Surrogate-model predictions.

- P213 CoSi(100) on Pm-3m SrTl(100): ML-r2SCAN+rVV10 (remark: this method failed a lab check) work of separation 2.0 J m-2
- film of HgIn(01-12) on TiH2(101): ML-r2SCAN+rVV10 (remark: this method failed a lab check) work of separation 1.3 J m-2
- film of LaOS(110) on GaAs(111)A, coincidence cell 4: ML-r2SCAN+rVV10 (remark: this method failed a lab check) work of separation 1.0 J m-2
- film of YTaO4(010) on Ca2Sn(100): ML-r2SCAN+rVV10 (remark: this method failed a lab check) work of separation 0.8 J m-2
- film of Bi2Te2Se(0001) on ScAl3N4(010) [wurtzite (11-20)]: ML-r2SCAN+rVV10 (remark: this method failed a lab check) work of separation 0.4 J m-2
- film of Mn2Au(001) on LaBr3(10-11): ML-r2SCAN+rVV10 (remark: this method failed a lab check) work of separation 0.6 J m-2
- Pnma Cr3C(001) on Fm-3m CeO2(111): ML-r2SCAN+rVV10 (remark: this method failed a lab check) work of separation 3.2 J m-2
- film of TaNi3(001) on YRh2(111): ML-r2SCAN+rVV10 (remark: this method failed a lab check) work of separation 4.0 J m-2
- film of Ba2ZnO3(001) on GaAs(110): ML-r2SCAN+rVV10 (remark: this method failed a lab check) work of separation 1.0 J m-2
- film of TaIr3(100) on Cu3NbSe4(100): ML-r2SCAN+rVV10 (remark: this method failed a lab check) work of separation 2.1 J m-2
- film of NiAl(110) on ThP(100): ML-r2SCAN+rVV10 (remark: this method failed a lab check) work of separation 1.9 J m-2
- film of PrCd(110) on LaZn(100), coincidence cell 3: ML-r2SCAN+rVV10 (remark: this method failed a lab check) work of separation 2.1 J m-2
- film of WS2(0001) on CaS(100): ML-r2SCAN+rVV10 (remark: this method failed a lab check) work of separation 0.3 J m-2
- film of BaF2(111) on CoSi2(111), coincidence cell 4: ML-r2SCAN+rVV10 (remark: this method failed a lab check) work of separation 0.9 J m-2
- film of Fe3Al(100) on SiC(110) (F-43m): ML-r2SCAN+rVV10 (remark: this method failed a lab check) work of separation 3.7 J m-2
- film of Cu3VS4(110) on rhombohedral Al2O3(11-23): ML-r2SCAN+rVV10 (remark: this method failed a lab check) work of separation 1.1 J m-2
- film of CaNb2O4(100) on MnF2(100), coincidence cell 2: ML-r2SCAN+rVV10 (remark: this method failed a lab check) work of separation 1.0 J m-2
- film of HfSiO4(110) on Xe(111): ML-r2SCAN+rVV10 (remark: this method failed a lab check) work of separation 0.1 J m-2
- film of CoSb3(110) on cubic C(110), coincidence cell 2: ML-r2SCAN+rVV10 (remark: this method failed a lab check) work of separation 2.9 J m-2
- film of Bi(01-12) on BaSnO3(100): ML-r2SCAN+rVV10 (remark: this method failed a lab check) work of separation 0.7 J m-2
- film of Cu3Al(001) on BaGeO3(001): ML-r2SCAN+rVV10 (remark: this method failed a lab check) work of separation 0.8 J m-2
- film of cubic CdS(100) on hexagonal MoTe2(0001), coincidence cell 2: ML-r2SCAN+rVV10 (remark: this method failed a lab check) work of separation 0.3 J m-2
- film of Ag(100) on BeS(110): ML-r2SCAN+rVV10 (remark: this method failed a lab check) work of separation 0.5 J m-2
- film of Mo5Si3(100) on rhombohedral Al2O3(01-12): ML-r2SCAN+rVV10 (remark: this method failed a lab check) work of separation 1.6 J m-2